Surrogate-model predictions

formula & case & method & migration barrier [eV] \\
\hline
gallium monoarsenide & F diffusing interstitially, singly positive & ML-DFT (r2SCAN) & 1.33 \\
cadmium(II) telluride & P diffusing interstitially, net charge 0 & ML-DFT (r2SCAN) & 0.66 \\
β-gallium sesquioxide & Pd diffusing interstitially, doubly positive & ML-DFT (r2SCAN) & 0.87 \\
zircon-type hafnium(IV) silicate & Va$_\text{O}$-mediated Br$_\text{O}$ diffusion, triply positive & estimated hybrid DFT (HSE06) & 3.19 \\